Learned estimates of DFT results for materials that may not exist (not calculations)

ML-GGA-PBEsol run on (210)-oriented TlPdSe surface (Pnma) finished: work function φ = 4.46 eV
ML-DD-RSH-CAM run on Ca2Dy7CuS7F13 (R-3m), vacant fluorine site (remark: further charges may be stable; 4f levels left out) finished: (+/0) CTL above the VBM = 2.56 eV
ML-r²SCAN+rVV10 run on La2Sn2As3Se (R3m) finished: shear modulus μ = 28.3 GPa
ML-HSE06 + spin-orbit coupling run on junction between Ga0.1875In0.8125As and Al0.625Ga0.375As0.0625Sb0.9375 on a (001) InP substrate (remark: this method failed a lab check) finished: conduction band offset ΔE_c (positive if lower in the first layer) = 1.05 eV
ML-r²SCAN run on SiO2–Mo3Pt interface (remark: a learned potential made the glass; this method failed a lab check) finished: EWF = 4.27 eV
ML-r²SCAN+rVV10 with HSE06 band edges run on monoclinic Zn3Mo2O9 (10-2) grown on trigonal Si3N4 (10-10) finished: valence band offset ΔE_v (positive if lower in the substrate) = -1.25 eV
ML-r²SCAN with HSE06 band edges run on RhGa on Ge(111) (remark: this method failed a lab check) finished: Schottky barrier height for electrons = 0.65 eV
ML-r²SCAN run on LiMn3O6 (I41/amd) finished: effective mass of electrons = 1.57 m_e